# ML estimates for materials that may not exist (not calculations)

When Si(001) contacted by Nb3Te, with Sn segregated at the interface is calculated with ML-r²SCAN, the interface energy per unit area is 0.73 J/m^2.